Estimates for ideal, clean interfaces

InAs(110) (F-43m) covered by TiB2(10-11) (P6/mmm)
functional: ML-r²SCAN+rVV10
remark: this method failed a lab check: work of separation
separation work: 1.58 J/m^2

Hf(10-10) (P63/mmc) covered by Y4C5(110) (Pbam)
functional: ML-r²SCAN+rVV10
separation work: 2.94 J/m^2

interface between W(110) and MoB(112) (α-MoB type)
functional: ML-r²SCAN+rVV10
remark: this method has passed no lab check, and failed one on pairs that react
ideal work of separation (W_sep): 5.16 J/m^2

CaGa2As2(11-20) (R-3m) covered by TaB2(10-12) (P6/mmm)
functional: ML-r²SCAN+rVV10
remark: this method failed a lab check: work of separation
separation work: 2.34 J/m^2

VH2(110) (Fm-3m) covered by LiZn(111) (Fd-3m)
functional: ML-r²SCAN+rVV10
separation work: 1.67 J/m^2

Fm-3m MnO(100) on Fd-3m Ge(100)
functional: ML-r²SCAN+rVV10
separation work: 0.96 J/m^2

interface between Zr(0001) and Al-ended Ti2AlC(0001) (211 MAX type)
functional: ML-r²SCAN+rVV10
remark: this method has passed no lab check, and failed one on pairs that react
ideal work of separation (W_sep): 3.38 J/m^2

Nb5Se4(100) (I4/m) covered by TaGe2(10-10) (P6222)
functional: ML-r²SCAN+rVV10
separation work: 1.34 J/m^2

Hf(10-11) (P63/mmc) covered by PdCoO2(0001) (R-3m)
functional: ML-r²SCAN+rVV10
separation work: 6.03 J/m^2

Fm-3m PbSe(100) on F-43m BeS(100)
functional: ML-r²SCAN+rVV10
separation work: 0.65 J/m^2

interface between Be(0001) and SrSnO3(001) (orthorhombic perovskite type)
functional: ML-r²SCAN+rVV10
remark: this method failed a lab check: a work of adhesion's change between two substrates
ideal work of separation (W_sep): 2.29 J/m^2

Cmcm YGe(111) on Fm-3m NdS(100)
functional: ML-r²SCAN+rVV10
separation work: 1.12 J/m^2